Estimated by a model fitted to DFT

A Hf–Sr defect pair (Hf_Si–Sr_Si) in alpha-quartz SiO2 in P3221 was studied in ML-HSE06, where its pair binding energy ((Hf_Si–Sr_Si)^{2-} formed from Hf_Si^{0} + Sr_Si^{2-}, isolated defects minus complex) equals 0.11 eV.
Within ML-predicted HSE06, Nb on Zr's site next to a vacancy of O in ZrSiO4 in I41/amd is found to have a pair binding energy ((Nb_Zr–V_O)^{+} formed from Nb_Zr^{+} + V_O^{0}, isolated defects minus complex) of 0.49 eV.
Within estimated HSE06, Ag on Si's site next to Co on Si's site in diamond cubic Si in Fd-3m is found to have a pair binding energy ((Ag_Si–Co_Si)^{-} formed from Ag_Si^{-} + Co_Si^{0}, isolated defects minus complex) of 1.41 eV.
Within surrogate HSE06, Hf on B's site next to interstitial C in BN in F-43m is found to have a pair binding energy ((Hf_B–C_i)^{+} formed from Hf_B^{+} + C_i^{0}, isolated defects minus complex) of 1.16 eV.
Within estimated HSE06, a Ni–Ti defect pair (Ni_Mo–Ti_Mo) in molybdenite (MoS2) in P63/mmc is found to have a pair binding energy ((Ni_Mo–Ti_Mo)^{-} formed from Ni_Mo^{0} + Ti_Mo^{-}, isolated defects minus complex) of 0.26 eV.
Within ML-predicted HSE06, a Nb–N defect pair (Nb_Al–N_i) in wurtzite AlN is found to have a pair binding energy ((Nb_Al–N_i)^{2-} formed from Nb_Al^{-} + N_i^{-}, isolated defects minus complex) of 2.34 eV.
A C–Hf defect pair (C_Al–Hf_La) in rhombohedral LaAlO3 in R-3c was studied in ML-estimated HSE06, where its pair binding energy ((C_Al–Hf_La)^{3+} formed from C_Al^{2+} + Hf_La^{+}, isolated defects minus complex) equals 0.27 eV.
Within ML-estimated HSE06, F on O's site next to Fe on Hf's site in HfZrO4 in Pc (an ordered alloy) is found to have a pair binding energy ((F_O–Fe_Hf)^{5-} formed from F_O^{-} + Fe_Hf^{4-}, isolated defects minus complex) of 0.41 eV.
A Br–Li defect pair (Br_O–Li_Al) in alpha-Al2O3 in R-3c was studied in ML-HSE06, where its pair binding energy ((Br_O–Li_Al)^{+} formed from Br_O^{+} + Li_Al^{0}, isolated defects minus complex) equals 2.16 eV.
Within surrogate HSE06, Mg on Ga's site next to a vacancy of Ga in wurtzite GaN in P63mc is found to have a pair binding energy ((Mg_Ga–V_Ga)^{-} formed from Mg_Ga^{-} + V_Ga^{0}, isolated defects minus complex) of 0.03 eV.
Within surrogate HSE06, a P–Re defect pair (P_Zn–Re_Zn) in cubic ZnTe is found to have a pair binding energy ((P_Zn–Re_Zn)^{2+} formed from P_Zn^{+} + Re_Zn^{+}, isolated defects minus complex) of -0.05 eV.
A S–Sb defect pair (S_O–Sb_Sn) in rutile SnO2 in P42/mnm was studied in estimated HSE06, where its pair binding energy (neutral pair from neutral constituents, isolated defects minus complex) equals 0.01 eV.
Within surrogate HSE06, an In–vacancy defect pair (In_Hf–V_Hf) in baddeleyite-type HfO2 is found to have a pair binding energy ((In_Hf–V_Hf)^{5-} formed from In_Hf^{-} + V_Hf^{4-}, isolated defects minus complex) of -0.66 eV.
A C–Co defect pair (C_O–Co_i) in monoclinic ZrO2 in P21/c was studied in estimated HSE06, where its pair binding energy ((C_O–Co_i)^{2-} formed from C_O^{2-} + Co_i^{0}, isolated defects minus complex) equals 0.61 eV.
A Sc–Zn defect pair (Sc_Zn–Zn_i) in B4 ZnO was studied in surrogate HSE06, where its pair binding energy (p-type limit, EF = Ev, isolated defects minus complex) equals -0.93 eV.
A C–In defect pair (C_As–In_B) in cubic BAs in F-43m was studied in ML-predicted HSE06, where its pair binding energy ((C_As–In_B)^{-} formed from C_As^{-} + In_B^{0}, isolated defects minus complex) equals 0.67 eV.
Within ML-estimated HSE06, a Si–vacancy defect pair (Si_Ge–V_Si) in zinc-blende SiGe (ordered alloy) is found to have a pair binding energy ((Si_Ge–V_Si)^{+} formed from Si_Ge^{0} + V_Si^{+}, isolated defects minus complex) of 0.65 eV.
An As–Te defect pair (As_C–Te_C) in 4H-SiC in P63mc was studied in estimated HSE06, where its pair binding energy (neutral pair from neutral constituents, isolated defects minus complex) equals -0.14 eV.
C on O's site next to Te on O's site in beta-Ga2O3 in C2/m was studied in ML-predicted HSE06, where its pair binding energy (neutral pair from neutral constituents, isolated defects minus complex) equals 1 eV.
Within ML-HSE06, a Ca–Si defect pair (Ca_In–Si_In) in cubic In2O3 is found to have a pair binding energy (neutral pair from neutral constituents, isolated defects minus complex) of 2.66 eV.
A C–Co defect pair (C_Sb–Co_i) in zinc-blende GaSb was studied in ML-HSE06, where its pair binding energy ((C_Sb–Co_i)^{0} formed from C_Sb^{-} + Co_i^{+}, isolated defects minus complex) equals 0.38 eV.
Within ML-HSE06, a Ti–vacancy defect pair (Ti_Cd–V_Cd) in zinc-blende CdTe in F-43m is found to have a pair binding energy (neutral pair from neutral constituents, isolated defects minus complex) of 1.79 eV.
An Al–Cr defect pair (Al_Ga–Cr_i) in InGaZnO4 in P2/m (ordered alloy) was studied in ML-HSE06, where its pair binding energy ((Al_Ga–Cr_i)^{+} formed from Al_Ga^{0} + Cr_i^{+}, isolated defects minus complex) equals 0.07 eV.
Within estimated HSE06, a Sr–H defect pair (Sr_Ga–H_i) in zinc-blende GaAs in F-43m is found to have a pair binding energy ((Sr_Ga–H_i)^{0} formed from Sr_Ga^{-} + H_i^{+}, isolated defects minus complex) of 0.89 eV.
Within ML-HSE06, an Ag–Sn defect pair (Ag_Ti–Sn_Ti) in rutile TiO2 in P42/mnm is found to have a pair binding energy ((Ag_Ti–Sn_Ti)^{0} formed from Ag_Ti^{0} + Sn_Ti^{0}, isolated defects minus complex) of 0 eV.
A Sr–Zr defect pair (Sr_Ge–Zr_Ge) in rutile GeO2 was studied in estimated HSE06, where its pair binding energy (n-type limit, EF = Ec, isolated defects minus complex) equals 0.13 eV.
Within ML-estimated HSE06, a Se–C defect pair (Se_P–C_i) in zinc-blende InP in F-43m is found to have a pair binding energy ((Se_P–C_i)^{-} formed from Se_P^{+} + C_i^{-} + e⁻, isolated defects minus complex) of 0.57 eV.
A Be–O defect pair (Be_Zn–O_i) in sphalerite (ZnS) was studied in ML-HSE06, where its pair binding energy ((Be_Zn–O_i)^{0} formed from Be_Zn^{0} + O_i^{0}, isolated defects minus complex) equals 0.53 eV.
Within surrogate HSE06, a pair made of a Sb dopant on a Be site and vanadium in an interstitial position in wurtzite BeO in P63mc is found to have a pair binding energy ((Sb_Be–vanadium_i)^{2+} formed from Sb_Be^{+} + vanadium_i^{+}, isolated defects minus complex) of 0.21 eV.
A Ga–Mg defect pair (Ga_Si–Mg_Si) in beta-Si3N4 was studied in surrogate HSE06, where its pair binding energy (n-type limit, EF = Ec, isolated defects minus complex) equals -1.4 eV.